Estimates, from a fitted model

# ML-estimated mean atomic volume [Å³]; ML-estimated enthalpy of formation from the elements [eV/atom]; ML-estimated Young's modulus [GPa]; ML-estimated thermal conductivity [W/(cm K)]
As2MnS8Tl4: 26.0, -0.37, 26.1, 0.0058
H5NO3SV5Zn: 9.18, -1.13, 163, 0.0281
RbCa0.98Tm0.02Cl2.77I0.23: 31.5, -2.54, 28.2, 0.0101
GdO4Sb: 13.14, -2.66, 162, 0.057
Eu2CaGe2O7: 15.06, -2.80, 102, 0.0265
BaCuO6S: 13.85, -1.84, 62, 0.0269
Na2O7SrTa2: 13.15, -2.97, 171, 0.0201
MnGeTe4: 28.3, -0.25, 38.0, 0.0110